{"compound": "Sc4AlZnIn6", "space_group": "P4/mmm", "method": "ML-DFT (r2SCAN)", "smallest eigenvalue of the unscreened plasma frequency tensor [eV]": 3.80}
{"compound": "orthorhombic Pd3AuC", "space_group": "Cmcm", "method": "ML-DFT (r2SCAN)", "smallest eigenvalue of the unscreened plasma frequency tensor [eV]": 3.78}
{"compound": "orthorhombic TaGaSi", "space_group": "Cmcm", "method": "ML-DFT (r2SCAN)", "smallest eigenvalue of the unscreened plasma frequency tensor [eV]": 2.97}
{"compound": "La3NbPd2", "space_group": "P4/mmm", "method": "ML-DFT (r2SCAN)", "smallest eigenvalue of the unscreened plasma frequency tensor [eV]": 2.68}
{"compound": "rhombohedral SrCuZn2", "space_group": "R3m", "method": "ML-DFT (r2SCAN)", "smallest eigenvalue of the unscreened plasma frequency tensor [eV]": 3.40}
{"compound": "monoclinic RuRhSb6", "space_group": "C2/m", "method": "ML-r2SCAN+rVV10", "smallest eigenvalue of the unscreened plasma frequency tensor [eV]": 1.78}
{"compound": "tetragonal MnRh4Au3", "space_group": "I4/mmm", "method": "ML-DFT (r2SCAN)", "smallest eigenvalue of the unscreened plasma frequency tensor [eV]": 3.57}
{"compound": "monoclinic HfTa6TiCN7", "space_group": "P2/m", "method": "ML-DFT (r2SCAN)", "smallest eigenvalue of the unscreened plasma frequency tensor [eV]": 5.89}